{"compound": "Zr7Si3N2", "space_group": "Cmmm", "method": "ML-r2SCAN meta-GGA", "vib. free energy (100 K) [meV atom⁻¹]": 43.4}
{"compound": "cubic ZrAuSb", "space_group": "#216", "method": "ML-r2SCAN meta-GGA", "constant-volume specific heat capacity at 298 K [kJ/(kg K)]": 0.176}
{"compound": "monoclinic Mg₂In₂Te₇As₂S₃", "space_group": "#9", "method": "ML-r2SCAN and r2SCAN+rVV10", "highest infrared-active longitudinal optical mode frequency [cm⁻¹]": 374}
{"compound": "rhombohedral NCl₃", "space_group": "#148", "method": "ML-r2SCAN+rVV10 shifted to the HSE06 gap", "η_max of an ideal 0.5 μm thick solar cell (direct transitions only) [%]": 0.0}
{"compound": "orthorhombic Mg₂Pd₃Si", "space_group": "#65", "method": "ML-r2SCAN meta-GGA", "interband contribution to ε_2 at 3 eV": 7.8}
{"compound": "MgRh3Ge2", "space_group": "P6mm", "method": "ML-r2SCAN meta-GGA", "crystal density [g/cc]": 8.57}
{"compound": "orthorhombic CuNiGeO₄", "space_group": "#74", "method": "ML-r2SCAN+U", "maximum local spin magnetic moment μ_spin within a sphere [Bohr magnetons]": 1.72}
{"compound": "Nb4W3Sn", "space_group": "Pmmm", "method": "ML-r2SCAN meta-GGA", "unscreened Drude ħω_p [eV]": 4.24}